Calculated results with some random noise added

According to approximate HSE06, the N_O-V_O complex in o-HfO2 (space group Pca21) (remark: a level of N_O–v_O may be missing) has a ε(0/-1) − E_V of 4.24 eV.